Approximate values: calculated results with some random noise added.

In this work, the electron barrier for ZrPt3 on GaN(000-1) (remark: this method failed its lab check) at the approximate r²SCAN with HSE06 band edges level is 1.52 eV.
In the case of the Ca3BN3 (110) [P4/mmm]/BaCu2S2 (100) [Pnma] interface, the work of separation from approximate r²SCAN+rVV10 is about 1.8 J/m².
Q: What is the approximate DFT-r2SCAN unrelaxed work of separation for the interface between IrNb and a-SiO2 (remark: a learned potential made the glass)? A: 2.19 J/m².
According to approximate DFT-r2SCAN, the transition level above valence band (0/-1) for a pair made of S on the As site and a Ga vacancy (S_As–V_Ga) in zinc-blende gallium monoarsenide equals about 0.1 eV.
Result for Si3N4 (11-20) [P6_3/m]/CdGeAs2 (101) [I-42d], approximate r²SCAN+rVV10 with HSE06 band edges level, conduction offset (film less substrate): about 4.8 eV.
Estimated binding energy (positive if they attract) (between neutral defects) for a pair made of F on the S site and Nb on the Mo site (F_S–Nb_Mo) in 2H-molybdenum(IV) sulfide (approximate DFT-HSE06): 1.58 eV.
In the approximate r²SCAN+rVV10 description of the CdS (110) [F-43m]/Ba2CaWO6 (112) [I4/m] interface, the work of separation is 1.26 J/m².
The approximate DFT-r2SCAN functional places the migration barrier (along [0 0 1]) for Fe migration by the interstitial mechanism in GeO2 (P42/mnm, rutile, charge +2) (remark: At the highest saddle the closed shell isn't the lowest electronic state; If the spin changes on the way, to 4 unpaired electrons, the barrier in r2SCAN could be as low as 0.62 eV; If the spin changes on the way, to 2 unpaired electrons, the barrier in r2SCAN in the smaller cell could be as low as 1.18 eV) at 3.24 eV.
Result for a substitutional antimony impurity at the Si0.5Ge0.5/amorphous Ti0.50(Si,Ge)0.50 junction (sample 19, atomic plane 1, germanium site 4, adjacent to 2 titanium, 2 germanium and 1 silicon atoms), approximate r²SCAN (VASP, relaxed, spin orbit: False) level, segregation energy from the bulk: about -0.94 eV.
The approximate DFT-HSE06 prediction for the binding energy (positive if they attract) (between neutral defects) of a pair made of Al on the Zr site and W on the Hf site (Al_Zr–W_Hf) in ordered Hf0.5Zr0.5O2 (Pc, #7, ordered alloy structure) is 3.2 eV.
Using approximate DFT-r2SCAN, we find that the segregation energy at the deepest site for a solid solution of oxygen in cobalt at a temperature of 750 K is about -1.49 eV.
Checked the approximate r²SCAN+rVV10 with HSE06 band edges valence offset (film less substrate) for WSe2 (0001) [P6_3/mmc]/Ta2O5 (100) [C2/c] and got 3.38 eV.
As for a pair made of B on the Si site and C on the N site (B_Si–C_N) in sinoite (disilicon dinitride oxide) (remark: B_Si–C_N can rearrange into a lower defect), the lowest energy found relative to the nearest pair (charge -2, 3.9 Å apart) with approximate DFT-r2SCAN comes out at about -0.6 eV.
Evaluating the migration barrier (in all three dimensions) for diffusion of interstitial Co in diamond-cubic carbon (Fd-3m, #227, charge state +1, unpaired electrons: 2) with approximate DFT-r2SCAN gives 0.8 eV.
The entry for ErSb in contact with Ge (110) (remark: this method failed its lab check; 4f levels left out) records the approximate r²SCAN with HSE06 band edges electron barrier as 0.5 eV.
Modelling SiGe (110) [F-43m]/KHoS2 (10-14) [R-3m] (remark: 4f levels left out) with approximate r²SCAN+rVV10 with HSE06 band edges, one finds that the valence offset (film less substrate) is about 1.94 eV.
What does approximate r²SCAN (VASP, on a learned potential's structure, cutoff ev: 450, mesh ang: 32, semicore: True) give for the segregation energy per defect of a (10-11) grain boundary in Ru with C in hole 3, in a 2-fold cell? about -0.50 eV.
At the approximate r²SCAN+rVV10 with HSE06 band edges level, the hole barrier from the lower sheet into the upper for a bilayer with MoSeTe on top of In2Se3-oct (remark: unreliable, as it has next to no gap; this method failed a lab check: barrier for holes) is about -1.6 eV.
